Machine-learning estimates, not calculations

Formula  Functional  Remark  Result
film of Cr(110) on YF₃(010)  ML-estimated r2SCAN+rVV10  this method failed a lab check: a work of adhesion's change between two substrates  work of interfacial separation per unit area 0.8 J/m²
Fd-3m C(111) on P42/nmc ZrO2(001)  ML-estimated r2SCAN+rVV10  -  interface separation energy 2.8 J/m²
BiTi₈O₇(010) [Cmmm] grown on SnS(100) [Pnma]  ML-estimated r2SCAN+rVV10  this method failed a lab check: work of separation  interface separation energy 0.7 J/m²
LaAlO₃(110) [Pm3̄m] grown on SnSb₂Te₄(0001) [R3̄m]  ML-estimated r2SCAN+rVV10  -  interface separation energy 0.4 J/m²
Ti(0001) [P6₃/mmc] grown on Mg₂Si(110) [Fm3̄m]  ML-estimated r2SCAN+rVV10  this method failed a lab check: work of separation  interface separation energy 2.6 J/m²
LaInO₃(110) [Pnma] grown on ZnSe(110) [F4̄3m]  ML-estimated r2SCAN+rVV10  -  interface separation energy 0.7 J/m²
CrSb(0001) [P6₃/mmc] grown on Mg(0001) [P6₃/mmc]  ML-estimated r2SCAN+rVV10  -  interface separation energy 1.4 J/m²
PaIr₃(110) [Pm3̄m] grown on Bi₂Al₄O₉(010) [Pbam]  ML-estimated r2SCAN+rVV10  this method failed a lab check: work of separation  interface separation energy 2.1 J/m²
LaCuOSe(100) [P4/nmm] grown on LaSeF(101̄0) [P6₃/mmc]  ML-estimated r2SCAN+rVV10  -  interface separation energy 0.6 J/m²
Pa(110) [I4/mmm] grown on Nb(110) [Im3̄m]  ML-estimated r2SCAN+rVV10  -  interface separation energy 3.7 J/m²
LaCd(110) [Pm3̄m] grown on Ho₂O₂Se(011̄1) [P3̄m1]  ML-estimated r2SCAN+rVV10  this method failed a lab check: work of separation  interface separation energy 1.5 J/m²
P63/mmc Be(10-10) on Cmcm SnSe(010)  ML-estimated r2SCAN+rVV10  this method failed a lab check: work of separation  interface separation energy 0.9 J/m²
Mg₂Si(110) [Fm3̄m] grown on Cu₂GeSe₃(010) [Cc]  ML-estimated r2SCAN+rVV10  -  interface separation energy 1.3 J/m²
BaAg₅(112̄1) [P6/mmm] grown on Nb₂Se₃(101̄) [P2₁/m]  ML-estimated r2SCAN+rVV10  -  interface separation energy 1 J/m²
I4/mmm Pt2Si(101) on Pbca ZnAs(001)  ML-estimated r2SCAN+rVV10  this method failed a lab check: work of separation  interface separation energy 1.8 J/m²
Co₂Si(100) [Pnma] grown on Ni₃Sn₄(100) [C2/m]  ML-estimated r2SCAN+rVV10  -  interface separation energy 3.8 J/m²
I4/mcm Co2B(110) on P4/mmm NbIr(100)  ML-estimated r2SCAN+rVV10  -  interface separation energy 5 J/m²
MgS(100) [Fm3̄m] grown on Bi₂O₂Se(101) [I4/mmm]  ML-estimated r2SCAN+rVV10  -  interface separation energy 0.4 J/m²